Estimated by a model fitted to DFT

Formula & Symmetry & System & Theory & Binding energy (positive if they attract) (Sc_C(-1) + H_i(0) → Sc_C–H_i(-1)) [eV] \\
\hline
C (carbon) & Fd-3m, #227 & substitutional scandium dopant complexed with an interstitial hydrogen atom & estimated HSE06 & 0.33 \\